These calculated values have been blurred a little, so none is exact

{"formula": "ferroelectric orthorhombic hafnium oxide", "case": "interstitial H complexed with interstitial H (Hᵢ–Hᵢ)", "xc": "approximate HSE06", "pairing energy for (Hᵢ-Hᵢ)⁰ from Hᵢ¹⁻ + Hᵢ¹⁺ (positive means attraction) [eV]": 0.75}